According to ML-DFT-r2SCAN, Cu2YGaSe4 [I-4] has a vibrational free energy (100 K) of 19.0 meV/atom. At the ML-r²SCAN+rVV10 level, Sr3GeS4 [I422] shows a vibrational free energy (100 K) of 24.1 meV/atom. According to ML-r²SCAN+rVV10, BiBr (bismuth monobromide) [C2/m] has a vibrational free energy (100 K) of 3.1 meV/atom. At the ML-DFT-r2SCAN level, Tl2Zr2O7 [C2/m] shows a vibrational free energy (100 K) of 53.9 meV/atom. At the ML-DFT-r2SCAN level, SrCo2O2(OH)4 [C2/c] shows a vibrational free energy (100 K) of 144.7 meV/atom. At the ML-DFT-r2SCAN level, Na3Mg2Be3PSe4 [Amm2] shows a vibrational free energy (100 K) of 39.9 meV/atom. At the ML-DFT-r2SCAN level, HfZr4N5 [I4/m] shows a vibrational free energy (100 K) of 59.3 meV/atom. At the ML-r²SCAN+rVV10 level, CoSn(NH3)2(OH)6 [P-1] shows a vibrational free energy (100 K) of 202.1 meV/atom. According to ML-DFT-r2SCAN, Ni12IrN3 [R-3c] has a vibrational free energy (100 K) of 45.6 meV/atom. According to ML-DFT-r2SCAN, MoZnAu [F-43m] has a vibrational free energy (100 K) of 21.3 meV/atom. At the ML-DFT-r2SCAN level, ZrMo6O20 [C2/m] shows a vibrational free energy (100 K) of 71.6 meV/atom. At the ML-r²SCAN+U level, PbMgCr(PO4)2 [P-1] shows a vibrational free energy (100 K) of 82.4 meV/atom. At the ML-DFT-r2SCAN level, Bi3SiN4F [Pnma] shows a vibrational free energy (100 K) of 58.4 meV/atom. At the ML-DFT-r2SCAN level, Ag2Al2TeS3 [C2] shows a vibrational free energy (100 K) of 31.5 meV/atom. According to ML-DFT-r2SCAN, Sr4SiAs4 [Fm-3] has a vibrational free energy (100 K) of 20.6 meV/atom. At the ML-r²SCAN+rVV10 level, SrCa3MgSe5 [R3m] shows a vibrational free energy (100 K) of 23.0 meV/atom.